Ti12Te4IrAu (space group Immm)
functional: ML-r2SCAN
interband ε2 (2 eV): 20.9

monoclinic Ir6 La2 Mg8 Zr1 (space group C2/m)
functional: ML-r2SCAN
interband ε2 (2 eV): 21.0

orthorhombic Ca2 Cu1 In4 Pd1 (space group Amm2)
functional: ML-r2SCAN
interband ε2 (2 eV): 19.0

tetragonal Ag1 Ge1 Pt8 Sb6 Y4 (space group P-4m2)
functional: ML-r2SCAN
interband ε2 (2 eV): 16.8

orthorhombic Mo2 Pd1 Pt4 Sc1 (space group Pca21)
functional: ML-r2SCAN
interband ε2 (2 eV): 31.7

Sr2Ga3AgGeAu3 (space group P-3m1)
functional: ML-r2SCAN
interband ε2 (2 eV): 15.9

Rb3Sc8S12 (space group P2/m)
functional: ML-r2SCAN+rVV10
interband ε2 (2 eV): 0.381

trigonal N2 Sn2 Ta1 Ti3 (space group P3m1)
functional: ML-r2SCAN
interband ε2 (2 eV): 16.8